Rough figures, taken from calculations and perturbed at random

monoclinic HfO2 (P21/c), F on O's site next to Si on Hf's site
functional: approximate HSE06
binding energy for neutral defects (isolated defects minus complex): 1.67 eV

c-elemental silicon, N–N complex (N(i)–N(Si))
functional: approximate HSE06
binding energy for EF = Ev + Eg/2 (isolated defects minus complex): 2.18 eV

indium gallium zinc oxide (P2/m), vacancy–Li complex (VGa–LiZn), long-range-ordered alloy
functional: approximate HSE06
remark: Li_Zn–v_Ga(0) can rearrange into a lower defect; Li_Zn–v_Ga can rearrange into a lower defect; the host may rearrange around v_Ga(0); v_Ga can rearrange into a lower defect
binding energy for Li(Zn)[0] + V(Ga)[0] ⇌ (Li(Zn)–V(Ga))[0] (isolated defects minus complex): 1.55 eV

α-aluminum(III) oxide, Ti–Mg complex (TiAl–MgAl)
functional: approximate HSE06
binding energy for Mg(Al)[-1] + Ti(Al)[-1] ⇌ (Mg(Al)–Ti(Al))[-2] (isolated defects minus complex): -0.35 eV

4H-carborundum, N–P complex (N(i)–P(Si))
functional: approximate HSE06
remark: N_i can rearrange into a lower defect
binding energy for P(Si)[+1] + N(i)[-1] ⇌ (P(Si)–N(i))[0] (isolated defects minus complex): 0.9 eV

wurtzite aluminium nitride, Zn–Hf complex (ZnAl–HfAl)
functional: approximate HSE06
binding energy for Hf(Al)[+1] + Zn(Al)[-1] ⇌ (Hf(Al)–Zn(Al))[0] (isolated defects minus complex): 0.71 eV

α-quartz silicon(IV) oxide, Zr–F complex (ZrSi–FO)
functional: approximate HSE06
binding energy for F(O)[+1] + Zr(Si)[0] ⇌ (F(O)–Zr(Si))[+1] (isolated defects minus complex): 0.74 eV

beta-gallium sesquioxide, Ga–Mg complex (Ga(i)–Mg(Ga))
functional: approximate HSE06
binding energy for n-type limit, EF = Ec (isolated defects minus complex): 0.53 eV

antiferrodistortive strontium titanium trioxide, F–Al complex (FO–AlTi)
functional: approximate HSE06
remark: sensitive to the host's soft mode; the perfect host can distort, which the reference lacks
binding energy for Al(Ti)[0] + F(O)[+1] ⇌ (Al(Ti)–F(O))[+1] (isolated defects minus complex): -0.14 eV

monoclinic zirconium(IV) oxide, F–F complex (F(i)–F(O))
functional: approximate HSE06
remark: F_O–F_i(+2) can rearrange into a lower defect; F_O–F_i can rearrange into a lower defect; F_i(+1) can rearrange into a lower defect; F_i can rearrange into a lower defect
binding energy for Fermi level at the host's own trapped hole's level (isolated defects minus complex): -0.01 eV

hexagonal lanthanum sesquioxide (P-3m1), N–Hf complex (NO–HfLa)
functional: approximate HSE06
remark: the host may rearrange around N_O(+2)
binding energy for Hf(La)[+1] + N(O)[+2] ⇌ (Hf(La)–N(O))[+3] (isolated defects minus complex): 0.46 eV

wurtzite GaN (P63mc), Si on Ga's site next to Sn on Ga's site
functional: approximate HSE06
binding energy for neutral defects (isolated defects minus complex): -0.54 eV